Surrogate-model predictions

When the Pd(111)/wurtzite-type GaN(11−20) interface is calculated with surrogate r2SCAN+rVV10 (remark: this method failed its lab check), the work of separation is 2.26 J/m². When rhombohedral Ga2O3(01-12) deposited on rhombohedral MgB9N(0001) is calculated with surrogate r2SCAN+rVV10, the work of separation is 2.11 J/m². When I41/amd Sn(110) on P63/mmc WSe2(0001) is calculated with surrogate r2SCAN+rVV10 (remark: this method failed a lab check: work of separation), the work of separation is 0.36 J/m². When the TiN(001)/rock salt-type LiCl(001) interface is calculated with surrogate r2SCAN+rVV10 (remark: this method failed a lab check: a work of adhesion's change between two substrates), the work of separation is 0.4 J/m². We ran surrogate r2SCAN+rVV10 on P-3m1 MgBr2(0001) on Pnma SrIn2O4(101) and found that its work of separation is 0.22 J/m². We ran surrogate r2SCAN+rVV10 on cubic YH2(110) deposited on hexagonal BaAg5(11-21) and found that its work of separation is 1.53 J/m². When rhombohedral Ge4As2Te7(0001) deposited on cubic RuGe(100) is calculated with surrogate r2SCAN+rVV10, the work of separation is 1.17 J/m². When cubic BaNbO3(100) deposited on cubic RuAl(100) is calculated with surrogate r2SCAN+rVV10, the work of separation is 4.65 J/m².